{"compound": "ZnHf3N2", "space_group": "#194", "method": "ML-r²SCAN", "real dielectric function ε1(633 nm)": -4.2}
{"compound": "La2YAl5Cu4", "space_group": "#119", "method": "ML-r²SCAN", "real dielectric function ε1(633 nm)": -0.5}
{"compound": "YPtGe2", "space_group": "#71", "method": "ML-r²SCAN", "real dielectric function ε1(633 nm)": 7.3}
{"compound": "TiNiRhIr", "space_group": "Pmm2", "method": "ML-r²SCAN", "real dielectric function ε1(633 nm)": 11.6}
{"compound": "Sc2InGa", "space_group": "Fm-3m", "method": "ML-r²SCAN", "real dielectric function ε1(633 nm)": 0.0}
{"compound": "Hf2Co2O", "space_group": "Immm", "method": "ML-r²SCAN", "real dielectric function ε1(633 nm)": 3.2}
{"compound": "Ta2Pt3", "space_group": "#139", "method": "ML-r²SCAN", "real dielectric function ε1(633 nm)": 6.6}
{"compound": "ZnV2Se4", "space_group": "#141", "method": "ML-r²SCAN", "real dielectric function ε1(633 nm)": 8.4}
{"compound": "InV3", "space_group": "#11", "method": "ML-r²SCAN", "real dielectric function ε1(633 nm)": 9.6}
{"compound": "Ti5VRh4", "space_group": "P4/mmm", "method": "ML-r²SCAN", "real dielectric function ε1(633 nm)": -0.2}
{"compound": "La2InPt2Zn3", "space_group": "#8", "method": "ML-r²SCAN", "real dielectric function ε1(633 nm)": 0.7}
{"compound": "SrCrAgAs2", "space_group": "#119", "method": "ML-r²SCAN", "real dielectric function ε1(633 nm)": 6.8}
{"compound": "Pd2MnCr", "space_group": "#225", "method": "ML-r²SCAN", "real dielectric function ε1(633 nm)": -2.0}
{"compound": "Ca2PtZrSn4", "space_group": "Amm2", "method": "ML-r²SCAN", "real dielectric function ε1(633 nm)": 4.3}
{"compound": "Ca3Au2Zn7", "space_group": "#10", "method": "ML-r²SCAN", "real dielectric function ε1(633 nm)": -14.1}
{"compound": "La8V16Fe3Ge4Pt9", "space_group": "#115", "method": "ML-r²SCAN", "real dielectric function ε1(633 nm)": 1.0}
{"compound": "MgAgNbAl2", "space_group": "#107", "method": "ML-r²SCAN", "real dielectric function ε1(633 nm)": 7.8}
{"compound": "NbCuSi2", "space_group": "#71", "method": "ML-r²SCAN", "real dielectric function ε1(633 nm)": 13.0}
{"compound": "Sr2PtGa3Sn4", "space_group": "#115", "method": "ML-r²SCAN", "real dielectric function ε1(633 nm)": -1.8}
{"compound": "Zr3CaPd2Al3", "space_group": "P-62m", "method": "ML-r²SCAN", "real dielectric function ε1(633 nm)": -1.9}
{"compound": "Zr2TiPtO", "space_group": "#123", "method": "ML-r²SCAN", "real dielectric function ε1(633 nm)": -0.6}
{"compound": "Sr3In3Co", "space_group": "Cmcm", "method": "ML-r²SCAN", "real dielectric function ε1(633 nm)": -5.1}
{"compound": "Ba2AgAu", "space_group": "#11", "method": "ML-r²SCAN", "real dielectric function ε1(633 nm)": -5.0}
{"compound": "LaAgGa", "space_group": "#187", "method": "ML-r²SCAN", "real dielectric function ε1(633 nm)": -3.4}
{"compound": "Sc5Pd2Zn4", "space_group": "#55", "method": "ML-r²SCAN", "real dielectric function ε1(633 nm)": -3.3}
{"compound": "SrScMg2Al4", "space_group": "R-3m", "method": "ML-r²SCAN", "real dielectric function ε1(633 nm)": -2.5}
{"compound": "CaNiTe2", "space_group": "R-3m", "method": "ML-r²SCAN", "real dielectric function ε1(633 nm)": 1.9}
{"compound": "BaPdO3", "space_group": "#221", "method": "ML-r2SCAN+U", "real dielectric function ε1(633 nm)": -0.6}
{"compound": "GePdTe4", "space_group": "#10", "method": "ML-r2SCAN+rVV10", "real dielectric function ε1(633 nm)": -23.6}
{"compound": "Ir5GaSn6", "space_group": "#12", "method": "ML-r²SCAN", "real dielectric function ε1(633 nm)": 3.0}
{"compound": "HfNi4Au", "space_group": "#216", "method": "ML-r²SCAN", "real dielectric function ε1(633 nm)": -11.8}
{"compound": "Ba3Au2Al9", "space_group": "#71", "method": "ML-r²SCAN", "real dielectric function ε1(633 nm)": -0.6}